Machine-learning estimates, not calculations

Compound, Method, Remark, Work of separation [J/m²]
cubic Ir3Ge7(110) on a hexagonal Cd(10-11) substrate, ML-estimated r2SCAN+rVV10, -, 1.88
Mn5Si3-type Y5Si3(10-10) on a cubic TiN(100) substrate, ML-estimated r2SCAN+rVV10, -, 1.68
hexagonal MoS2(0001) on a monoclinic LaTaO4(001) substrate, ML-estimated r2SCAN+rVV10, -, 0.41
orthorhombic Cu2SnTe3(121) on a tetragonal Ta5Si3(101) substrate, ML-estimated r2SCAN+rVV10, -, 2.84
rhombohedral Y6WO12(10-11) on a tetragonal BaTiO3(100) substrate, ML-estimated r2SCAN+rVV10, -, 2.08
rhombohedral BaSiF6(11-20) on a rhombohedral Ga2O3(10-11) substrate, ML-estimated r2SCAN+rVV10, -, 0.48
F-43m ZnS(111)A on R-3m Bi2Te2S(0001), ML-estimated r2SCAN+rVV10, -, 0.22
MAX-phase Ti2GaN(0001) on a rhombohedral Sb2Te3(0001) substrate, ML-estimated r2SCAN+rVV10, this method failed a lab check: work of separation, 2.21
cubic SiGe(110) on an orthorhombic Bi2MoO6(120) substrate, ML-estimated r2SCAN+rVV10, -, 1.36
hexagonal PdTe(10-10) on a tetragonal BaHfN2(001) substrate, ML-estimated r2SCAN+rVV10, this method failed a lab check: work of separation, 0.88
bcc Cs(110) on a hexagonal NbB2(10-11) substrate, ML-estimated r2SCAN+rVV10, -, 0.91
tetragonal Ga2AsP(112) [zincblende (110)] on a trigonal GaPO4(10-12) substrate, ML-estimated r2SCAN+rVV10, -, 0.64
cubic NiAl(110) on an orthorhombic FeP2(101) substrate, ML-estimated r2SCAN+rVV10, this method failed a lab check: work of separation, 3.13
Co(0001)/Ta-terminated Ta2AlC(0001) stack, ML-estimated r2SCAN+rVV10, "this method has passed no lab check, and failed one on pairs that react", 5.2
face-centered cubic Rh(100) on a cubic Fe4N(100) substrate, ML-estimated r2SCAN+rVV10, -, 6.61
ζ-Fe2N-type V2C(010) on a cubic FeCo(110) substrate, ML-estimated r2SCAN+rVV10, -, 4.58
face-centered cubic Au(110) on a cubic HoTl(110) substrate, ML-estimated r2SCAN+rVV10, -, 2.85
hexagonal PtSn(10-10) on a cubic SrHg(110) substrate, ML-estimated r2SCAN+rVV10, -, 2.02
Fm-3m HoTe(100) on Fm-3m Pt(110), ML-estimated r2SCAN+rVV10, -, 3.22
face-centered cubic Rh(100) on an orthorhombic perovskite YScO3(100) substrate, ML-estimated r2SCAN+rVV10, this method failed a lab check: work of separation, 1.93
P21/m TaSe3(10-1) on P-3m1 Pr2O2Se(0001), ML-estimated r2SCAN+rVV10, this method failed a lab check: work of separation, 0.52
tetragonal Sr4P2O(101) on a trigonal AlPO4(0001) substrate, ML-estimated r2SCAN+rVV10, -, 2.16
monoclinic YTaO4(001) on an orthorhombic SrZrO3(010) substrate, ML-estimated r2SCAN+rVV10, -, 1.32
Ag(111)/NbN(001) stack, ML-estimated r2SCAN+rVV10, "this method has passed no lab check, and failed one on pairs that react", 1.63
rhombohedral KLaTe2(0001) on a rhombohedral La4Ti3O12(0001) substrate, ML-estimated r2SCAN+rVV10, -, 0.5
tetragonal BaSrTi2O6(110) [perovskite (100)] on a tetragonal SrO2(001) substrate, ML-estimated r2SCAN+rVV10, -, 0.63
cubic SrMg(110) on a Cu3Au-type NbIr3(100) substrate, ML-estimated r2SCAN+rVV10, -, 3.01
D0a Cu3Al(021) on an orthorhombic RuP2(010) substrate, ML-estimated r2SCAN+rVV10, this method failed a lab check: work of separation, 2.43
P4/nmm InBi(001) on Cmc21 Mg2PN3(100), ML-estimated r2SCAN+rVV10, this method failed a lab check: work of separation, 0.48
Fd-3m YNi2(111) on P63mc CdSe(0001)A, ML-estimated r2SCAN+rVV10, this method failed a lab check: work of separation, 2.44
Im-3m Li(111) on F-43m NbRuSb(110), ML-estimated r2SCAN+rVV10, this method failed a lab check: work of separation, 2.03
AlB2-type YbSi2(10-11) on a cubic LaS(100) substrate, ML-estimated r2SCAN+rVV10, -, 1.19